These calculated values have been blurred a little, so none is exact

Crystal  Symmetry  System  Functional  Remark  Result
zinc-blende GaP  F-43m  O on P's site next to a vacancy of P  approximate HSE06 hybrid DFT  the host may rearrange around O_P–v_P(+2); O_P–v_P can rearrange into a lower defect; v_P can rearrange into a lower defect  association energy (isolated defects minus complex) for O_P[+1] + Vac_P[+1] ⇌ (O_P–Vac_P)[+2] 0.56 eV
4H-CSi  P6_3mc  N–vacancy defect pair (NC–VC)  approximate HSE06 hybrid DFT  -  association energy (isolated defects minus complex) for N_C[+1] + Vac_C[0] ⇌ (N_C–Vac_C)[+1] 0.67 eV
zincblende Si0.5Ge0.5  -  vacancy–F defect pair (Vac_Si–F_i), atomically ordered alloy  approximate HSE06 hybrid DFT  v_Si–F_i(0) can rearrange into a lower defect; F_i(+1) can rearrange into a lower defect; F_i can rearrange into a lower defect  association energy (isolated defects minus complex) for Vac_Si[-1] + F_i[+1] ⇌ (Vac_Si–F_i)[0] 1.56 eV
baddeleyite-type HfO2  -  Sc–W defect pair (ScHf–WHf)  approximate HSE06 hybrid DFT  the host may rearrange around Sc_Hf(+1)  association energy (isolated defects minus complex) for Fermi level at the host's own trapped hole's level 0.03 eV
HfO4Si  I4_1/amd  Al–La defect pair (AlSi–LaHf)  approximate HSE06 hybrid DFT  Al_Si–La_Hf can rearrange into a lower defect  association energy (isolated defects minus complex) for Al_Si[0] + La_Hf[-1] ⇌ (Al_Si–La_Hf)[-1] -0.26 eV
α-Al2O3  -  Mg–vacancy defect pair (MgAl–VAl)  approximate HSE06 hybrid DFT  Mg_Al–v_Al(+2) can rearrange into a lower defect; the host may rearrange around Mg_Al–v_Al(+2); Mg_Al–v_Al can rearrange into a lower defect; v_Al(+3) can rearrange into a lower defect; the host may rearrange around v_Al(+3); v_Al can rearrange into a lower defect  association energy (isolated defects minus complex) for Fermi level at the valence band maximum 0.36 eV
OZn  -  Cl–Sn defect pair (ClO–SnZn)  approximate HSE06 hybrid DFT  -  association energy (isolated defects minus complex) for Cl_O[+1] + Sn_Zn[+1] + e⁻ ⇌ (Cl_O–Sn_Zn)[+1] -0.56 eV
beta-N4Si3  P6_3/m  C–Hf defect pair (CSi–HfSi)  approximate HSE06 hybrid DFT  -  association energy (isolated defects minus complex) for C_Si[0] + Hf_Si[0] ⇌ (C_Si–Hf_Si)[0] 1.26 eV